Q: What does ML-HSE give for a Si atom occupying an Al lattice site in MgAl2C2 [P-3m1, #164] (remark: further charges may be stable)?
A: The (+/0) level relative to the valence band maximum is 2.5 eV.

Q: What does ML-DD-RSH-CAM give for a vacant O site in Ni3Zn3Se2O12 [Ia-3d, #230] (remark: further charges may be stable)?
A: The (+/0) level relative to the valence band maximum is 2.8 eV.

Q: What does ML-HSE give for a Sb atom occupying a Ge lattice site in zinc metagermanate [R-3, #148] (remark: further charges may be stable)?
A: The (+/0) level relative to the valence band maximum is 4.4 eV.

Q: What does ML-HSE give for a Tm atom occupying a Cd lattice site in ordered Mg0.4Cd0.6Se [I-4m2, #119] (remark: further charges may be stable; 4f levels left out)?
A: The (+/0) level relative to the valence band maximum is 2.2 eV.

Task: estimate the ML-HSE result for N on O's site in La2ZrSn2WO12 [P-1] (remark: further charges may be stable).
Answer: (+/0) level relative to the valence band maximum 1.8 eV

Task: estimate the ML-r²SCAN+rVV10 with HSE06 band edges result for a La atom occupying a Hg lattice site in BaHgSe2 [Pmc21, #26] (remark: further charges may be stable).
Answer: (+/0) level relative to the valence band maximum 1.5 eV

Q: What does ML-HSE give for Ta on Hf's site in HfZr3O8 [P1] (remark: further charges may be stable)?
A: The (+/0) level relative to the valence band maximum is 4.4 eV.

Task: estimate the ML-r²SCAN with HSE06 band edges result for a Se atom occupying a F lattice site in zinc hexafluorostannate [R-3, #148] (remark: further charges may be stable).
Answer: (+/0) level relative to the valence band maximum 3.1 eV

Task: estimate the ML-r²SCAN+rVV10 with HSE06 band edges result for an Ag antisite on the Nb site in Ag3NbTe4 [C2/c, #15] (remark: further charges may be stable).
Answer: (+/0) level relative to the valence band maximum 0.1 eV

Q: What does ML-HSE give for a Sn atom occupying a Ga lattice site in ordered In0.5Ga1.5O3 [P-1, #2] (remark: further charges may be stable)?
A: The (+/0) level relative to the valence band maximum is 3.8 eV.

Q: What does ML-r²SCAN+rVV10 with HSE06 band edges give for a Se antisite on the Ra site in RaSrSe2 [R-3m, #166] (remark: further charges may be stable)?
A: The (+/0) level relative to the valence band maximum is 0.6 eV.

Task: estimate the ML-r²SCAN with HSE06 band edges result for a Zr atom occupying an In lattice site in ordered CuIn0.5Ga0.5O2 [P-3m1, #164] (remark: further charges may be stable).
Answer: (+/0) level relative to the valence band maximum 1.8 eV

Q: What does ML-r²SCAN with HSE06 band edges give for a Hg atom occupying a Cu lattice site in CuGa2AsS2 [I-4m2, #119] (remark: further charges may be stable)?
A: The (+/0) level relative to the valence band maximum is 1.1 eV.

Q: What does ML-HSE give for a N atom occupying an O lattice site in ordered Hf0.75Zr0.25O2 [P-1, #2] (remark: further charges may be stable)?
A: The (+/0) level relative to the valence band maximum is 1.5 eV.

Q: What does ML-HSE give for a Zr atom occupying an Y lattice site in yttrium(III) selenide [Fddd, #70] (remark: further charges may be stable)?
A: The (+/0) level relative to the valence band maximum is 1.8 eV.

Task: estimate the ML-HSE result for Zr on Sc's site in Lu3ScO6 [R-3] (remark: further charges may be stable).
Answer: (+/0) level relative to the valence band maximum 5.3 eV